Estimates for ideal, clean interfaces

Crystal & Theory & Remark & Work per unit area to separate the interface into two free surfaces [J m⁻²] \\
\hline
Ac$_2$O$_3$(0001) [P$\bar{3}$m1]/Bi$_2$Se$_3$O$_{10}$(100) [C2/c] & ML-predicted r2SCAN+rVV10 & - & 1.27 \\
Co$_2$MnGa(100) [Fm$\bar{3}$m]/ZnSb(100) [Pbca] & ML-predicted r2SCAN+rVV10 & this method failed a lab check: work of separation & 2.46 \\